Please note that all values here are machine-learned estimates of the indicated method's results, not actual calculations or measurements. Some random noise has been added.

As for Co(0001) on Ti-ended PbTiO3(100) (tetragonal perovskite structure) with B at an areal density of 7.7 nm^-2 where the two meet (remark: not checked against measurements), the work of separation after relaxation with ML-predicted r2SCAN comes out at about 2.8 J/m2.
Within ML-predicted r2SCAN+rVV10, the work of separation for the Pt(001)/LiTaO3(10-10) (lithium niobate structure) junction incorporating F at an areal density of 6.4 nm^-2 (remark: this method failed a lab check: a work of adhesion's change between two substrates) comes to 1.4 J/m².
With exchange and correlation described by ML-predicted HSE06, the neutral-state binding energy for a complex of an interstitial Pd atom and the Cu interstitial at nearest-neighbour separation in bulk 2H-WS2 is 0.3 eV.
[ML-predicted HSE06] The pair binding strength (energy by which the neutral pair lies below its separate neutral constituents) for Ca on a host lattice site next to a vacant lattice site in silicon is 3.2 eV.
This section concerns the Mn_i defect at the interface of Ir2Si on Si(110) (remark: an idealized interface), whose segregation energy in ML-predicted r2SCAN is about -2.1 eV.
System: Cu(111) on B-ended ReB2(0001) (rhenium diboride structure) with C at a coverage of 1/4 ML where the two meet (remark: not checked against measurements); functional: ML-predicted r2SCAN; relaxed work of adhesion: 1.8 J/m².
Modelling N at a site normally held by Si and Cd occupying one Si site in adjacent positions in the SiGe, ordered as zinc blende (the real alloy is random) lattice with ML-predicted HSE06, one finds that the pair binding energy (energy of the isolated neutral defects minus that of the neutral pair) is 1.61 eV.
When the nearest-neighbour pair of one N atom in an interstitial position and Cr occupying one Zn site in ZnTe is treated with ML-predicted HSE06, the neutral complex binding energy is 3.7 eV.
This section concerns the interface between TiN(001) and FeB-type TiSi(210) containing 2.1 atoms/nm² of C (remark: not checked against measurements), whose relaxed film-substrate work of separation in ML-predicted r2SCAN is 1.1 J/m2.
